# Surrogate-model predictions (not calculations)

ML-r²SCAN run on amorphous germanium-antimony-selenium (40 at.% Ge, 10 at.% Sb and 50 at.% Se) (remark: a learned potential made the glass) finished: static relative permittivity = 21.1
ML-r²SCAN run on amorphous Sn–Ge–Te–Se (4 at.% Sn, 25 at.% Ge, 40 at.% Te and 31 at.% Se) (remark: a learned potential made the glass) finished: static relative permittivity = 18.5
ML-r²SCAN run on amorphous W0.59Zr0.26La0.15Ox (remark: a learned potential made the glass) finished: static relative permittivity = 13.4
ML-r²SCAN run on amorphous Zn0.49Ga0.42Si0.09Ox (remark: a learned potential made the glass) finished: static relative permittivity = 11.1
ML-r²SCAN run on amorphous silicon-carbon (54 at.% Si and 46 at.% C, density 2.199 g/cm³) (remark: a learned potential made the glass) finished: static relative permittivity = 12.5
ML-r²SCAN run on amorphous silicon magnesium boron oxynitride (Si0.68Mg0.27B0.05O0.766N0.626) (remark: a learned potential made the glass) finished: static relative permittivity = 7.7
ML-r²SCAN run on amorphous Al0.52Ta0.48Ox (remark: a learned potential made the glass) finished: static relative permittivity = 12.3
ML-r²SCAN run on amorphous B oxynitride with 71% N (remark: a learned potential made the glass) finished: static relative permittivity = 5.41
ML-r²SCAN run on amorphous Ge–Se–S (19 at.% Ge, 50 at.% Se and 31 at.% S) (remark: a learned potential made the glass) finished: static relative permittivity = 6.53
ML-r²SCAN run on amorphous AlInOx (Al:In = 52:48) (remark: a learned potential made the glass) finished: static relative permittivity = 12.1
ML-r²SCAN run on amorphous Si81C19 at 2.223 g/cm³ (remark: a learned potential made the glass) finished: static relative permittivity = 17.0
ML-r²SCAN run on amorphous Ge–As–Te (27 at.% Ge, 39 at.% As and 34 at.% Te) (remark: a learned potential made the glass) finished: static relative permittivity = 21.2
ML-r²SCAN run on amorphous Ge0.63Ta0.37Ox (remark: a learned potential made the glass) finished: static relative permittivity = 9.8
ML-r²SCAN run on amorphous Al42Ca21W19Si18 oxynitride with 62% N (remark: a learned potential made the glass) finished: static relative permittivity = 12.2
ML-r²SCAN run on amorphous ZrLaHfOx (Zr:La:Hf = 83:9:8) (remark: a learned potential made the glass) finished: static relative permittivity = 24.0
ML-r²SCAN run on amorphous Se83W17 oxide (remark: a learned potential made the glass) finished: static relative permittivity = 11.8
ML-r²SCAN run on amorphous SiAlBaOx (Si:Al:Ba = 86:9:5) (remark: a learned potential made the glass) finished: static relative permittivity = 4.61
ML-r²SCAN run on amorphous AlBBiOx (Al:B:Bi = 46:30:24) (remark: a learned potential made the glass) finished: static relative permittivity = 10.7
ML-r²SCAN run on amorphous As8Se61Te31 (remark: a learned potential made the glass) finished: static relative permittivity = 18.5
ML-r²SCAN run on amorphous silicon aluminum oxynitride (Si0.94Al0.06O0.571N0.932) (remark: a learned potential made the glass) finished: static relative permittivity = 7.06
ML-r²SCAN run on amorphous Ge–Te–Se–S (23 at.% Ge, 36 at.% Te, 24 at.% Se and 17 at.% S) (remark: a learned potential made the glass) finished: static relative permittivity = 13.3
ML-r²SCAN run on amorphous Bi49Mg32Nb19 oxide (remark: a learned potential made the glass) finished: static relative permittivity = 22.8
ML-r²SCAN run on amorphous Zn0.51Ga0.32In0.09Si0.08Ox (remark: a learned potential made the glass) finished: static relative permittivity = 11.8
ML-r²SCAN run on amorphous Si0.54B0.28K0.18Ox (remark: a learned potential made the glass) finished: static relative permittivity = 4.79
ML-r²SCAN run on amorphous In0.42Zn0.28W0.22Sn0.08Ox (remark: a learned potential made the glass) finished: static relative permittivity = 15.7
ML-r²SCAN run on amorphous Ge–Sb–Te–Se (24 at.% Ge, 9 at.% Sb, 62 at.% Te and 5 at.% Se) (remark: a learned potential made the glass) finished: static relative permittivity = 30.0
ML-r²SCAN run on amorphous silicon zirconium oxynitride (Si0.82Zr0.18O0.332N1.112) (remark: a learned potential made the glass) finished: static relative permittivity = 10.6
ML-r²SCAN run on amorphous Ge–As–Se (17 at.% Ge, 49 at.% As and 34 at.% Se) (remark: a learned potential made the glass) finished: static relative permittivity = 12.3
ML-r²SCAN run on amorphous Hf66Pt34 oxynitride with 13% N (remark: a learned potential made the glass) finished: static relative permittivity = 19.7
ML-r²SCAN run on amorphous Co72Al19P9 oxide (remark: a learned potential made the glass) finished: static relative permittivity = 10.9
ML-r²SCAN run on amorphous Ge–Sb–Te–Se (24 at.% Ge, 4 at.% Sb, 38 at.% Te and 34 at.% Se) (remark: a learned potential made the glass) finished: static relative permittivity = 16.6
ML-r²SCAN run on amorphous Te53Sr38P5K4 oxide (remark: a learned potential made the glass) finished: static relative permittivity = 13.3